Estimated by a model fitted to DFT

Calculations on Fm-3m Co2FeGa(100) on Pnnm PtGe2(110) with surrogate r2SCAN+rVV10 yield a work of separation of 3.1 J/m².
Calculations on Fm-3m SrO(100) on P-43m Cu3TaS4(100) with surrogate r2SCAN+rVV10 yield a work of separation of 1 J/m².
With surrogate r2SCAN+rVV10, we obtain for rhombohedral GeTe(11$\bar{2}$0)/cubic BeSe(110) a work of separation of 0.3 J/m².
Calculations on tetragonal TaO$_{2}$(100)/L12 ScRh$_{3}$(111) with surrogate r2SCAN+rVV10 yield a work of separation of 2.8 J/m².
With surrogate r2SCAN+rVV10, we obtain for rhombohedral Bi$_{2}$Te$_{3}$(0001)/hexagonal BaAgP(0001) a work of separation of 0.7 J/m².
Calculations on fcc Ac(100)/tetragonal FeNi(001) with surrogate r2SCAN+rVV10 yield a work of separation of 2.4 J/m².
With surrogate r2SCAN+rVV10, we obtain for I4/mmm WSi2(101) on Pnma ThSe2(001) (remark: this method failed a lab check: work of separation) a work of separation of 1.3 J/m².
With surrogate r2SCAN+rVV10, we obtain for TiN(001) on Sr-terminated SrSnO$_{3}$(010) (remark: this method failed a lab check: a work of adhesion's change between two substrates) a work of separation of 1.2 J/m².
Calculations on tetragonal NbAs(101)/tetragonal Mo$_{3}$B$_{2}$(110) with surrogate r2SCAN+rVV10 yield a work of separation of 4.1 J/m².
Calculations on P-421m BaTe3(100) on F-43m AgI(111)B with surrogate r2SCAN+rVV10 yield a work of separation of 0.4 J/m².
Calculations on Fddd TiGe2(001) on P-31c Ti6O(0001) with surrogate r2SCAN+rVV10 yield a work of separation of 4.4 J/m².
With surrogate r2SCAN+rVV10, we obtain for fluorite-type NiSi$_{2}$(111)/orthorhombic Ta$_{3}$N$_{5}$(110) (remark: this method failed a lab check: work of separation) a work of separation of 1.6 J/m².
Calculations on fcc Ag(100)/orthorhombic AgCuS(010) with surrogate r2SCAN+rVV10 (remark: this method failed a lab check: work of separation) yield a work of separation of 1.3 J/m².
With surrogate r2SCAN+rVV10, we obtain for hexagonal MoN(10$\bar{1}$0)/rhombohedral BaTiO$_{3}$(11$\bar{2}$0) (remark: this method failed a lab check: work of separation) a work of separation of 2.1 J/m².
Calculations on tetragonal ZrAl$_{3}$(001)/α-Pt$_{2}$Si(112) with surrogate r2SCAN+rVV10 yield a work of separation of 3.4 J/m².
Calculations on Rh(001) on IrO2(101) (rutile structure) with surrogate r2SCAN+rVV10 (remark: this method has passed no lab check, and failed one on pairs that react) yield a work of separation of 3.4 J/m².
Calculations on cubic Nb$_{3}$Sn(111)/hexagonal SrCuAs(0001) with surrogate r2SCAN+rVV10 (remark: this method failed a lab check: work of separation) yield a work of separation of 1.9 J/m².
With surrogate r2SCAN+rVV10, we obtain for antifluorite Rh$_{2}$P(110)/fcc Rh(110) a work of separation of 4.2 J/m².
With surrogate r2SCAN+rVV10, we obtain for rhombohedral Bi$_{2}$Se$_{3}$(0001)/monoclinic BiVO$_{4}$(010) a work of separation of 0.3 J/m².
Calculations on cubic Mo$_{3}$Ge(100)/tetragonal WB(001) with surrogate r2SCAN+rVV10 yield a work of separation of 4 J/m².
With surrogate r2SCAN+rVV10, we obtain for tetragonal MnAl(001)/orthorhombic FeAl$_{3}$Si$_{2}$(100) a work of separation of 3.3 J/m².
With surrogate r2SCAN+rVV10, we obtain for cubic FeRh(100)/trigonal MgCl$_{2}$(0001) (remark: this method failed a lab check: work of separation) a work of separation of 0.5 J/m².
Calculations on tetragonal Mo$_{3}$B$_{2}$(110)/cubic Ho$_{2}$O$_{3}$(110) with surrogate r2SCAN+rVV10 (remark: this method failed a lab check: work of separation) yield a work of separation of 2.2 J/m².
With surrogate r2SCAN+rVV10, we obtain for Pm-3m HoMg(110) on Pm-3m TiIr3(100) a work of separation of 4.3 J/m².
With surrogate r2SCAN+rVV10, we obtain for tetragonal TiAlN$_{2}$(001) [rock salt (100)]/orthorhombic BaAg$_{2}$(011) a work of separation of 1.1 J/m².
Calculations on monoclinic Hf$_{2}$Te(001)/trigonal Er$_{2}$O$_{2}$Se(01$\bar{1}$1) with surrogate r2SCAN+rVV10 (remark: this method failed a lab check: work of separation) yield a work of separation of 1.4 J/m².
With surrogate r2SCAN+rVV10, we obtain for C40 NbGe$_{2}$(0001)/chalcopyrite MgGeAs$_{2}$(110) (remark: this method failed a lab check: work of separation) a work of separation of 1.5 J/m².
Calculations on cubic BaNbO$_{3}$(110)/B2 VTc(110) with surrogate r2SCAN+rVV10 yield a work of separation of 2.4 J/m².
With surrogate r2SCAN+rVV10, we obtain for Pm-3n Mo3Si(110) on P21/m PbTi3O7(100) (remark: this method failed a lab check: work of separation) a work of separation of 1.9 J/m².
With surrogate r2SCAN+rVV10, we obtain for I4/mmm MoSi2(110) on Im-3m W(110) a work of separation of 5.1 J/m².
With surrogate r2SCAN+rVV10, we obtain for rhombohedral RbNdO$_{2}$(10$\bar{1}$4)/cubic Rb$_{2}$Se(110) a work of separation of 0.4 J/m².
Calculations on hexagonal Nb$_{4}$AlC$_{3}$(0001)/bcc Ta(110) with surrogate r2SCAN+rVV10 yield a work of separation of 5.2 J/m².